Compound	Symmetry	Case	Functional	Remark	Result
UY3Fr3S8	R-3m, No. 166	for T = 300 K	ML-r2SCAN+rVV10	-	isotopically pure lattice thermal conductivity 1.87 W/(m K)
PdGeS3	C2/m, No. 12	Sb-on-Ge substitution	an ML model of the study of a defect (r2SCAN+rVV10, against HSE06's band edges)	further charges may be stable	defect's formation energy in mid-gap, under the growth that favours it 1.08 eV
SnBa3Si2O8	C2, No. 5	-	ML-r2SCANh	-	energy of formation -2.94 eV per atom
zircon-type NbBO4 (110)/cubic TiCoSb (110) interface	-	-	ML-r2SCAN+rVV10 with HSE06 band edges	-	valence offset (film less substrate) -2.95 eV
ordered Ge0.25Sn0.75S2	P-4, No. 81	-	ML-r2SCAN+rVV10	-	estimated band gap 2.11 eV
P4/nmm PaAs2(001) on P-3m1 MgO2H2(0001)	-	-	ML-r2SCAN+rVV10	this method failed a lab check	work of separation 0.28 J/m²
Au4Ir2Fe2Ta12Ba	P4/mmm, No. 123	-	ML-DFT (r2SCAN)	-	estimated band gap 0.00 eV
HgCuCs2I6	I4/mmm, No. 139	-	ML-r2SCAN+rVV10	-	mean electron mass 0.93 electron masses